# A fitted model's guesses for known or invented materials (not calculations)

compound  symmetry  theory  band gap E_g including spin-orbit coupling (r2SCAN) [eV]
In7AlAs8  C2, monoclinic  ML-r2SCAN + SOC  0.36
Na2Lu2Be2Zn3O9  Cm, monoclinic  ML-r2SCAN + SOC  2.70
NaCuPS4  I4/mcm  ML-r2SCAN + SOC  0.46
B12H18Cl4As4Zn  P2_1/c, monoclinic  ML-r2SCAN + SOC  3.76
Na5TlBr6  C2/m, monoclinic  ML-r2SCAN + SOC  3.86
Hf5Sn7O24  P2, monoclinic  ML-r2SCAN + SOC  3.28
LaAg5Br8  I-4m2, tetragonal  ML-r2SCAN + SOC  2.29
Au4H12O2S2Zn  C2/c, monoclinic  ML-r2SCAN + SOC  1.20
HgTeO4  Cmmm  ML-r2SCAN + SOC  0.27
Ba3Li5Ca2Y5Te5O30  Cm, monoclinic  ML-r2SCAN + SOC  3.58
PdTiO4  I4_1md, tetragonal  ML-r2SCAN + SOC  0.83
RaTeS2  P-42_1m, tetragonal  ML-r2SCAN + SOC  1.45